Estimates for ideal, clean interfaces

[estimated r2SCAN+rVV10] LiBr(110)/Sb2Se3(101): work of separation = 0.24 J m-2
[estimated r2SCAN+rVV10] I4/mmm RbAgO(101) on R-3c InF3(01-12): work of separation = 0.54 J m-2
[estimated r2SCAN+rVV10] ZrRu(100)/LaSb(100): work of separation = 3.24 J m-2
[estimated r2SCAN+rVV10] Ca3WO6(010)/Bi2MgO6(110): work of separation = 1.67 J m-2
[estimated r2SCAN+rVV10] CuAu3(111)/Fe(110): work of separation = 3.57 J m-2
[estimated r2SCAN+rVV10] Ta5B6(111)/ScAl3(100): work of separation = 3.16 J m-2
[estimated r2SCAN+rVV10] Sr2GeSe4(010)/BaF2(110): work of separation = 0.57 J m-2
[estimated r2SCAN+rVV10] tetragonal ZrO2(101)/PrCuS2(001): work of separation = 0.98 J m-2
[estimated r2SCAN+rVV10] ZnF2(100)/PdS(001): work of separation = 0.46 J m-2
[estimated r2SCAN+rVV10] YN(100)/KMgF3(100): work of separation = 0.73 J m-2
[estimated r2SCAN+rVV10] Fe(110)/MoO2(010) (remark: this method has passed no lab check, and failed one on pairs that react): work of separation = 2.37 J m-2
[estimated r2SCAN+rVV10] Sb(0001)/Pt-terminated PtCoO2(0001) (remark: this method has passed no lab check, and failed one on pairs that react): work of separation = 2.87 J m-2
[estimated r2SCAN+rVV10] Sr(001)/N-terminated MoN(11−20) (remark: this method has passed no lab check, and failed one on pairs that react): work of separation = 2.12 J m-2
[estimated r2SCAN+rVV10] CuAu3(110)/SiSe2(010) (remark: this method failed a lab check: work of separation): work of separation = 0.63 J m-2
[estimated r2SCAN+rVV10] Cs2SnCl6(100)/SrCl2(110): work of separation = 0.19 J m-2
[estimated r2SCAN+rVV10] MgB2(10-11)/Hf3Si2(110): work of separation = 3.98 J m-2
[estimated r2SCAN+rVV10] Sb(0001)/MoSi2(110) (remark: this method has passed no lab check, and failed one on pairs that react): work of separation = 1.29 J m-2
[estimated r2SCAN+rVV10] LaRh2(110)/Ni3N(10-11): work of separation = 3.55 J m-2
[estimated r2SCAN+rVV10] LaRh2(110)/LaMg(110): work of separation = 3.03 J m-2
[estimated r2SCAN+rVV10] I41md TaP(001) on Fd-3m ZnAl2S4(100) (remark: this method failed a lab check: work of separation): work of separation = 2.46 J m-2
[estimated r2SCAN+rVV10] MnIr(101)/FeNi(100): work of separation = 4.11 J m-2
[estimated r2SCAN+rVV10] Cu2ZnGeS4(001)/Cu2WS4(001): work of separation = 0.6 J m-2
[estimated r2SCAN+rVV10] HoTl(111)/SrMg2As2(0001) (remark: this method failed a lab check: work of separation): work of separation = 1.3 J m-2
[estimated r2SCAN+rVV10] RhSi(111)/NdGa2(0001): work of separation = 3.36 J m-2